Machine-learning estimates, not calculations

{"compound": "Pt₂Ge₃(100) [Pnma] on Y₅Ge₃(10-10) [P6₃/mcm]", "method": "estimated r2SCAN+rVV10", "work of separation [J/m²]": 3.3}
{"compound": "Y₂C₃(110) [I-43d] on TaP(001) [I4₁md]", "method": "estimated r2SCAN+rVV10", "work of separation [J/m²]": 3}
{"compound": "Y₄C₅(100) [Pbam] on V₂MoO₈(010) [Cmm2]", "method": "estimated r2SCAN+rVV10", "remark": "this method failed a lab check: work of separation", "work of separation [J/m²]": 3.7}
{"compound": "Ti₅Si₃(10-11) [P6₃/mcm] on NdPt₂(110) [Fd-3m]", "method": "estimated r2SCAN+rVV10", "work of separation [J/m²]": 3.9}